ML estimates for possibly hypothetical materials (not simulated directly):

With an ML model of a dielectric-dependent hybrid with spin–orbit coupling, we obtain for PbSnO3/CaSnO3 on Sr0.5Ca0.5ZrO3(001) (remark: this method failed a lab check) a VBM of PbSnO3 relative to CaSnO3 of 1.21 eV.

With an ML model of a dielectric-dependent hybrid with spin–orbit coupling, we obtain for the SrZrO3/KTaxNb1−xO3 (x = 0.75) interface, (001) orientation, at the in-plane lattice constant of NdScO3 (remark: this method failed a lab check) a VBM of SrZrO3 relative to KTa0.75Nb0.25O3 of -0.40 eV.